ML-r²SCAN+U predicts that BeNi2MnTi2O8 (space group P-3) has a bulk modulus K of 179 GPa.
ML-r²SCAN+rVV10 predicts that As1 At1 Pb2 (space group #166) has a bulk modulus K of 40.3 GPa.
ML-DFT (r2SCAN) predicts that Ga2 Sr2 Te5 (space group #43) has a bulk modulus K of 25.9 GPa.
ML-DFT (r2SCAN) gives Au1 La1 Sb1 (space group #194) a bulk modulus K of 75 GPa.
ML-DFT (r2SCAN) gives Cr6 Ga1 Ni1 (space group #123) a bulk modulus K of 110 GPa.
ML-DFT (r2SCAN) gives C1 Mn2 Sc2 Si2 (space group #99) a bulk modulus K of 109 GPa.
ML-r²SCAN+U predicts that Co1 O8 Pb1 S2 (space group #12) has a bulk modulus K of 64 GPa.
ML-DFT (r2SCAN) predicts that LaTiClF6 (space group Pnma) has a bulk modulus K of 61 GPa.
ML-r²SCAN+rVV10 gives C$_{8}$H$_{4}$O$_{8}$Pb$_{2}$ (space group #2) a bulk modulus K of 31.1 GPa.
ML-DFT (r2SCAN) gives Co1 Mg2 Tb1 (space group #133) a bulk modulus K of 50.6 GPa.
ML-DFT (r2SCAN) predicts that Ca7 Mg5 Sr1 (space group #44) has a bulk modulus K of 22.1 GPa.
ML-DFT (r2SCAN) gives Ag8 Al1 Cu2 F16 La2 (space group #1) a bulk modulus K of 55 GPa.
ML-r²SCAN+rVV10 gives Au2 Sc1 Se4 Y1 (space group #10) a bulk modulus K of 54 GPa.
ML-DFT (r2SCAN) gives As1 Ce3 Os1 (space group #69) a bulk modulus K of 67 GPa.
ML-DFT (r2SCAN) gives Ge1 In8 (space group #139) a bulk modulus K of 42.8 GPa.
ML-DFT (r2SCAN) gives Hf2 K1 N3 (space group #36) a bulk modulus K of 124 GPa.